Calculated results with some random noise added

Q: What does approximate HSE06 give for the F-on-O substitution next to Si occupying one Ga site in β-Ga2O3 (remark: F_O–Si_Ga(0) has rearranged away from the named sites; at or just beyond a band edge in HSE06)?
A: The ε(+2/0) measured down from the conduction band edge is -0.16 eV.

Task: estimate the approximate HSE06 result for the V_O defect paired with a single Zr atom replacing Hf at nearest-neighbour distance in ferroelectric orthorhombic HfO2.
Answer: distance of the 0/-1 level below the conduction band 0.42 eV

Task: estimate the approximate HSE06 result for F replacing a S atom in molybdenite (MoS2) (P63/mmc).
Answer: transition level below conduction band (+1/0) 0.98 eV

Task: estimate the approximate HSE06 result for B substituting for Al next to Si substituting for Al in wurtzite AlN (P63mc).
Answer: distance of the 0/-1 level below the conduction band 0.06 eV